Approximate values from a learned model for possibly hypothetical materials

| Formula | Symmetry | Functional | Result |
|---|---|---|---|
| MgCuAgV | F-43m, No. 216 | ML-r²SCAN | interband contribution to ε2 at 5 eV 5.7 |
| CaTiF6 | P312 | ML-r²SCAN | bulk modulus (K) 35 GPa |
| LiSrGdS3 | Cmcm, No. 63 | ML-r²SCAN | energy offset of the next same-spin conduction band 0.3 eV |
| Rh3IrSb4 | Pm, No. 6 | ML-r²SCAN | lowest principal unscreened plasma frequency 3.1 eV |
| Sc2Mn2SbP12 | C2/c, No. 15 | ML-r²SCAN | logarithmic volume derivative of the magnetic moment 3.3 |
| Yb8Se | P-62m, No. 189 | ML-r²SCAN | interband contribution to ε2 at 0.75 eV 39 |
| Ba3Rh2Sn7 | Cmmm | ML-r²SCAN | bare Drude plasma energy 3.4 eV |
| Cs2K2Be2GaBr9 | P-1, No. 2 | ML-r2SCAN+rVV10 | energy offset of the second conduction band from the first 0.2 eV |